Surrogate-model predictions

formula; functional; remark; work of separation (WoS) [J/m²]
cubic niobium carbide (100) grown on tetragonal tantalum dioxide (100); surrogate r2SCAN+rVV10; -; 0.84
bcc sodium(100) grown on sulvanite-type copper tantalum telluride (100); surrogate r2SCAN+rVV10; this method failed a lab check: work of separation; 0.98
tetragonal TiAlN2(001) [rock salt (100)] grown on hexagonal lanthanum fluoride selenide (10-14); surrogate r2SCAN+rVV10; this method failed a lab check: work of separation; 1.21
cubic LaPt2(111) grown on delafossite PtCoO2(0001); surrogate r2SCAN+rVV10; -; 4.95
cubic Co2MnGa(100) grown on cubic manganese selenide (100); surrogate r2SCAN+rVV10; this method failed a lab check: work of separation; 2.02
bcc tungsten(110) grown on cubic sodium sulfide (110); surrogate r2SCAN+rVV10; this method failed a lab check: work of separation; 1.22
orthorhombic yttrium monosilicide (111) grown on tetragonal ditantalum boride (101); surrogate r2SCAN+rVV10; -; 3.36
trigonal titanium diselenide (0001) grown on hexagonal tungsten carbide (10-10); surrogate r2SCAN+rVV10; -; 0.42
tetragonal Nb3Si2(100) grown on tetragonal Ti5Te4(110); surrogate r2SCAN+rVV10; -; 1.8
C15 HfMo2(110) grown on orthorhombic Ti9Se2(010); surrogate r2SCAN+rVV10; -; 3.42
CaCu5-type YCo5(0001) grown on hexagonal Zr5Al3C(0001); surrogate r2SCAN+rVV10; -; 4.35
Fm-3m Pt(110) on Pbam PbZrO3(100); surrogate r2SCAN+rVV10; this method failed a lab check: work of separation; 1.32
I4/mmm MoSi2(001) on I41/amd HfSiO4(110); surrogate r2SCAN+rVV10; this method failed a lab check: work of separation; 1.08
tetragonal strontium molybdate (001) grown on tetragonal AlInAs2(001) [zincblende (100)]; surrogate r2SCAN+rVV10; -; 0.41
hexagonal magnesium(0001) grown on trigonal MgO2H2(0001); surrogate r2SCAN+rVV10; this method failed a lab check: work of separation; 0.28
F-43m AlP(110) on Ama2 Sr2GeSe4(100); surrogate r2SCAN+rVV10; -; 0.58
P-43m Cu3TaSe4(110) on Pnma SrZrO3(001); surrogate r2SCAN+rVV10; -; 0.86
anti-ThCr2Si2-type Gd2BiO2(001) grown on rhombohedral calcium cyanamide (01-12); surrogate r2SCAN+rVV10; this method failed a lab check: work of separation; 1.2
orthorhombic ZrPtGe(100) grown on tetragonal PdHg(101); surrogate r2SCAN+rVV10; -; 3.07
tetragonal V8N(110) grown on cubic lead sulfide (110); surrogate r2SCAN+rVV10; this method failed a lab check: work of separation; 2.74
L12 NbIr3(111) grown on cubic iron(110); surrogate r2SCAN+rVV10; -; 5.29
L12 NbIr3(100) grown on cubic LaMg2(100); surrogate r2SCAN+rVV10; -; 3.97
cubic vanadium nitride (100) grown on orthorhombic Zr3AlN(021); surrogate r2SCAN+rVV10; -; 3.58
perovskite potassium magnesium hydride (110) grown on cubic zirconium oxysulfide (110); surrogate r2SCAN+rVV10; -; 1.27